Learned estimates of DFT results

## tetragonal MgAl₂SiAs₄ (space group I4̄2m, #121), As vacancy (V_{As})
ML-DFT-HSE06 results
remark: further charges may be stable
(0/-1) level relative to the valence band maximum: 1.30 eV

## Ca2O(CN2) (space group R-3m), N vacancy
ML-DFT-HSE06 results
remark: further charges may be stable
(0/-1) level relative to the valence band maximum: 4.63 eV

## BaHCl3O9 (space group Pbam), K on Ba's site
ML-r2SCAN with HSE06 band edges results
remark: further charges may be stable
(0/-1) level relative to the valence band maximum: 1.76 eV

## Cu2SiS3 (space group Cc), N on S's site
ML-r2SCAN with HSE06 band edges results
remark: further charges may be stable
(0/-1) level relative to the valence band maximum: 0.23 eV

## CaMgSi (space group Pnma), Li on Mg's site
ML-r2SCAN with HSE06 band edges results
remark: further charges may be stable
(0/-1) level relative to the valence band maximum: 0.00 eV

## MnGaS2 (space group I-42d), Ga on S's site
ML-DFT-HSE06 results
remark: further charges may be stable
(0/-1) level relative to the valence band maximum: 1.78 eV

## tetragonal Ga₂SbAs (space group P4̄m2, #115), interstitial As (Asᵢ)
ML-r2SCAN+rVV10 with HSE06 band edges results
remark: further charges may be stable
(0/-1) level relative to the valence band maximum: 0.34 eV

## wurtzite-derived Mg₂PN₃, Li replacing Mg (Li_{Mg})
ML-DFT-HSE06 results
remark: further charges may be stable
(0/-1) level relative to the valence band maximum: 0.43 eV

## hexagonal GaN (space group P6₃mc, #186), Mn replacing Ga (Mn_{Ga})
ML-DFT-r2SCAN results
remark: further charges may be stable
(0/-1) level relative to the valence band maximum: 1.83 eV

## trigonal ScAlTeO₆ (space group P3̄1c, #163), Mg replacing Al (Mg_{Al})
ML-DD-RSH-CAM results
remark: further charges may be stable
(0/-1) level relative to the valence band maximum: 2.05 eV

## Zr6Nb2O17 (space group C2), Zr on Nb's site
ML-r2SCAN with HSE06 band edges results
remark: further charges may be stable
(0/-1) level relative to the valence band maximum: 0.87 eV

## cubic ScNiSb (space group F4̄3m, #216), Sn replacing Sb (Sn_{Sb})
ML-r2SCAN with HSE06 band edges results
remark: further charges may be stable
(0/-1) level relative to the valence band maximum: 0.01 eV

## β-AlF₃, S replacing F (S_{F})
ML-r2SCAN with HSE06 band edges results
remark: further charges may be stable
(0/-1) level relative to the valence band maximum: 6.58 eV

## triclinic Al₂SiO₅ (space group P1̄, #2), Ti replacing Al (Ti_{Al})
ML-r2SCAN with HSE06 band edges results
remark: further charges may be stable
(0/-1) level relative to the valence band maximum: 6.28 eV

## orthorhombic LaKSe₂ (space group P2₁2₁2₁, #19), Zr replacing La (Zr_{La})
ML-DD-RSH-CAM results
remark: further charges may be stable
(0/-1) level relative to the valence band maximum: 3.19 eV

## orthorhombic Sr₃Al₂P₄ (space group Pnnm, #58), Al-on-P antisite defect (Al_{P})
ML-r2SCAN+rVV10 with HSE06 band edges results
remark: further charges may be stable
(0/-1) level relative to the valence band maximum: 0.96 eV

## trigonal SrMgZnF₆ (space group P3̄1c, #163), O replacing F (O_{F})
ML-r2SCAN with HSE06 band edges results
remark: further charges may be stable
(0/-1) level relative to the valence band maximum: 3.99 eV

## rhombohedral Y₃ScO₆ (space group R3̄, #148), Mg replacing Y (Mg_{Y})
ML-r2SCAN with HSE06 band edges results
remark: further charges may be stable
(0/-1) level relative to the valence band maximum: 1.23 eV

## Sr4P2O (space group Cmce), Si on P's site
ML-r2SCAN with HSE06 band edges results
remark: further charges may be stable
(0/-1) level relative to the valence band maximum: 0.99 eV

## TlNi2S3 (space group P-3m1), Ni on S's site
ML-DD-RSH-CAM results
remark: further charges may be stable
(0/-1) level relative to the valence band maximum: 0.68 eV

## SiAs (space group C2/m), Sn on As's site
ML-DFT-HSE06 results
remark: further charges may be stable
(0/-1) level relative to the valence band maximum: 0.29 eV

## tetragonal NiHg₂GaS₄ (space group I4̄, #82), Hg vacancy (V_{Hg})
ML-r2SCAN with HSE06 band edges results
remark: further charges may be stable
(0/-1) level relative to the valence band maximum: 0.22 eV

## MgZnSe2 (space group Pmn21), Co on Mg's site
ML-DFT-HSE06 results
remark: further charges may be stable
(0/-1) level relative to the valence band maximum: 2.74 eV

## hexagonal SrHfSi₃O₉ (space group P6̄c2, #188), O vacancy (V_{O})
ML-DFT-HSE06 results
remark: further charges may be stable
(0/-1) level relative to the valence band maximum: 6.35 eV

## triclinic AuPS₄ (space group P1̄, #2), Br replacing S (Br_{S})
ML-DD-RSH-CAM results
remark: further charges may be stable
(0/-1) level relative to the valence band maximum: 1.75 eV

## PbCl2-type CaF₂, Li replacing Ca (Li_{Ca})
ML-DFT-HSE06 results
remark: further charges may be stable
(0/-1) level relative to the valence band maximum: 1.13 eV

## monoclinic ScCuO₂ (space group P2₁/m, #11), Cu-on-Sc antisite defect (Cu_{Sc})
ML-r2SCAN+rVV10 with HSE06 band edges results
remark: further charges may be stable
(0/-1) level relative to the valence band maximum: 1.02 eV

## orthorhombic Ag₂Ga₂TeS₃ (space group Pba2, #32), Te vacancy (V_{Te})
ML-DD-RSH-CAM results
remark: further charges may be stable
(0/-1) level relative to the valence band maximum: 1.58 eV

## HfTiO4 (space group P-1), Al on Ti's site
ML-r2SCAN with HSE06 band edges results
remark: further charges may be stable
(0/-1) level relative to the valence band maximum: 1.13 eV

## monoclinic Ge₂SiO₆ (space group C2/c, #15), N replacing O (N_{O})
ML-DFT-HSE06 results
remark: further charges may be stable
(0/-1) level relative to the valence band maximum: 3.25 eV

## CuGaO2 (space group R-3m), N on O's site
ML-r2SCAN with HSE06 band edges results
remark: further charges may be stable
(0/-1) level relative to the valence band maximum: 0.52 eV

## orthorhombic LaAl₂N₃ (space group Cmc2₁, #36), N vacancy (V_{N})
ML-DFT-HSE06 results
remark: further charges may be stable
(0/-1) level relative to the valence band maximum: 3.19 eV